AgGeSbS3 (#14), Ag-on-Sb antisite defect (Ag(Sb)) by ML-HSE06 (remark: further charges may be stable) -> (0/+) level relative to the valence band maximum 0.20 eV